Estimates for ideal, clean interfaces

- Na (110)/Ti2GaC (0001): estimated r2SCAN+rVV10 work of separation 1.3 J/m2
- IrGe (001)/AlGa3N4 (010) [wurtzite (11-20)]: estimated r2SCAN+rVV10 (remark: this method failed a lab check: work of separation) work of separation 2.2 J/m2
- Fm-3m DyH2(111) on Pm-3m HoMg(110): estimated r2SCAN+rVV10 work of separation 1.4 J/m2
- I4/m Nb5Se4(100) on Cmc21 ZrGeTe4(010): estimated r2SCAN+rVV10 (remark: this method failed a lab check: work of separation) work of separation 0.2 J/m2